# Neural-network predictions for known or invented materials

Calculations on Ca8ScFe7O20 [#69] with ML-r2SCAN+U shifted to the HSE06 gap yield a refractive index at long wavelengths of 2.07.
With ML-r2SCAN+rVV10, we obtain for glassy Si0.57Ti0.3Al0.13O1.94 (remark: a learned potential made the glass) a mean coordination of the cations of 4.25.
With ML-r2SCAN+U+rVV10, we obtain for Rb3CaMg2Cl9 [#164] an electron mass (in the ab plane) of 0.39 m_e.
Calculations on Al24GeSi5O48 [P2/m] with ML-r2SCAN shifted to the HSE06 gap yield an onset of direct absorption at 1 per μm of 6.84 eV.
Calculations on CaSr2H6 [#71] with ML-r2SCAN + SOC yield a conduction spin splitting coefficient α of 0.0000 eV Å.
With ML-r2SCAN+rVV10, we obtain for C9H8KN5O3Se2 [#4] a distance to the next conduction band of 0.01 eV.
With ML-r2SCAN+U, we obtain for NaAsF4 [#14] (at 300 K) a lattice thermal conductivity in 100 nm grains of 0.96 W/(m K).
With ML-r²SCAN, we obtain for Mg2VNi3Ru3 [#9] an estimated band gap with spin-orbit coupling of 0.00 eV.
With ML-r²SCAN, we obtain for Al10Cr9Si12Ge3 [Fdd2] an elastic constant (C13) of 55 GPa.
With ML-r²SCAN, we obtain for G-phase Ti6Co7Al16 an interband ε2 (0.5 eV) of 61.
With ML-DFT-LDA, we obtain for Sc7Zn2In21CoPt29 [#1] a Young's modulus of 131 GPa.
Calculations on Sc8As3NTe4 [R-3m] with ML-r²SCAN yield a states at the Fermi level of 0.487 per eV per atom.